ML-GW (G0W0@HSE06) predicts that TeSnO4 [P2/c, no. 13] has an estimated electronic band gap of 3.7 eV.
ML-DFT-HSE06 predicts that Au2K3RbAs2 [P1, no. 1] has an estimated electronic band gap of 1.6 eV.
ML-DFT-HSE06 predicts that RbK2LuV2O8 [P-3m1] has an estimated electronic band gap of 5.0 eV.
ML-DFT-HSE06 gives CaNa2GeO4 [Pmn2_1, no. 31] an estimated electronic band gap of 5.0 eV.
ML-DFT-HSE06 gives ZnVO5As [Pnma, no. 62] an estimated electronic band gap of 3.0 eV.
ML-DFT-HSE06 predicts that Li3SiTe3 [C2/m, no. 12] has an estimated electronic band gap of 2.4 eV.
ML-DFT-HSE06 predicts that CuGa3O8 [Cmc2_1, no. 36] has an estimated electronic band gap of 1.9 eV.
ML-DFT-HSE06 predicts that Sr4PNSe [I4mm, no. 107] has an estimated electronic band gap of 1.6 eV.